Surrogate-model predictions

Q: What does ML-r2SCAN+rVV10 give for a P4/nmm bismuth oxychloride (001)/Fm-3m potassium selenide (111) stack?
A: The work of separation is 0.21 J/m2.